Surrogate-model predictions

| compound | theory | separation work [J/m²] |
|---|---|---|
| P63/mmc NiAs(10-10) on I4/m Ti5Te4(100) | estimated r2SCAN+rVV10 | 1.16 |